# Estimates from a network trained on simulations for real and hypothetical materials (not simulated directly)

With ML-r2SCAN+rVV10, we obtain for 1L GaTe/AuAl$_2$(111) an unrelaxed W$_{sep}$ of 0.4 J m-2.
With ML-r2SCAN+rVV10, we obtain for 1L SnSe$_2$/Pd(110) an unrelaxed W$_{sep}$ of 2.3 J m-2.
With ML-r2SCAN+rVV10, we obtain for 1L PtSe$_2$/Sn(100) an unrelaxed W$_{sep}$ of 0.5 J m-2.
Calculations on monolayer SnSe on PdTe2 with ML-r2SCAN+rVV10 yield an unrelaxed W$_{sep}$ of 0.4 J m-2.